Ca3Zr3Ni2Pd2 [P2], (010) surface / ML-r2SCAN / E_surf 0.98 J/m2
Bi2 Ge2 Y5 [Cmce], (100) slab / an ML model of the study of adsorption in HSE06+D4 (starting from r2SCAN's structures) / energy change on sulfur adsorption using the HSE06 hybrid functional with Grimme's D4 dispersion -3.01 eV
Zn(0001) on Ga-ended Ti2GaC(0001) (211 MAX structure) / ML-r2SCAN+rVV10 (remark: this method failed a lab check) / ideal work of separation 1.66 J/m2
As1 Br1 Mg1 S2 [C2/m] / ML-r2SCAN+rVV10 / incompressibility 31.9 GPa